Q: What does ML-r2SCAN and HSE06 give for Li₂MgZnF₆ in R3?
A: The total (electronic + ionic) dielectric constant is 7.1.

Q: What does ML-HSE06 give for ZnPdSO₆ in P312?
A: The predicted bandgap energy is 2.89 eV.

Q: What does ML-HSE06 + SOC give for the junction between In₀.₃₁₂₅Ga₀.₆₈₇₅Sb and In₀.₈₇₅Al₀.₁₂₅P, strained to GaSb (001) (remark: this method failed a lab check)?
A: The VBO (In₀.₃₁₂₅Ga₀.₆₈₇₅Sb − In₀.₈₇₅Al₀.₁₂₅P) is 0.94 eV.

Q: What does an ML model of a dielectric-dependent hybrid + SOC give for the junction between β-Ga₂O₃ and β-AlIn₀.₂₅Ga₀.₇₅O₃, strained to β-In₀.₂₅Ga₁.₇₅O₃ (010) (remark: this method failed a lab check)?
A: The CBO (β-AlIn₀.₂₅Ga₀.₇₅O₃ − β-Ga₂O₃) is 0.62 eV.

Q: What does ML-r2SCAN with hybrid band edges give for a film of a-Y₀.₇La₀.₃O₁.₀₉N₀.₂₇ on 1L-MoSe₂ (remark: a learned potential made the glass; this method failed a lab check)?
A: The conduction band offset (CBO, Y₀.₇La₀.₃O₁.₀₉N₀.₂₇ relative to MoSe₂) is 2.54 eV.

Q: What does ML-r2SCAN give for a neutral O vacancy in La₆VInO₁₃ in Ia3̄ (at the O-rich extreme)?
A: The energy of formation is 3.63 eV.

Q: What does ML-HSE06 + SOC give for the junction between GaAs₀.₈₁₂₅P₀.₁₈₇₅ and Hg₀.₁₈₇₅Cd₀.₅Mg₀.₃₁₂₅S, strained to Zn₀.₅₆₂₅Mg₀.₄₃₇₅S₀.₆₂₅Se₀.₃₇₅ (001) (remark: this method failed a lab check)?
A: The CBO (Hg₀.₁₈₇₅Cd₀.₅Mg₀.₃₁₂₅S − GaAs₀.₈₁₂₅P₀.₁₈₇₅) is -0.66 eV.

Task: estimate the ML-r2SCAN result for BaGdO2 in R-3m.
Answer: bulk modulus K 109 GPa